Estimates for ideal, clean interfaces

When InSb(111)A on top of PrBr3(10-10) is calculated with ML-r2SCAN+rVV10, the work of separation is 0.29 J/m².

When Ta2B(001) on top of YbPd(110) is calculated with ML-r2SCAN+rVV10, the work of separation is 2.95 J/m².

We ran ML-r2SCAN+rVV10 on NiAl(110) on top of TiW(110) [bcc (110)] and found that its work of separation is 3.99 J/m².

When Pd3Sn(100) on top of Cu3Al(021) is calculated with ML-r2SCAN+rVV10, the work of separation is 3.36 J/m².

When ThNi2(0001) on top of Nb2Se3(10-1) is calculated with ML-r2SCAN+rVV10, the work of separation is 1.93 J/m².

We ran ML-r2SCAN+rVV10 on tetragonal ZrO2(100) on top of Rh2O3(001) and found that its work of separation is 2.12 J/m².

We ran ML-r2SCAN+rVV10 on CuPd(110) on RuSi(110) (caesium chloride structure) (remark: this method has passed no lab check, and failed one on pairs that react) and found that its work of separation is 3.67 J/m².

We ran ML-r2SCAN+rVV10 on Os(0001) on top of InGaAs2(100) [zincblende (110)] (remark: this method failed a lab check: work of separation) and found that its work of separation is 2.67 J/m².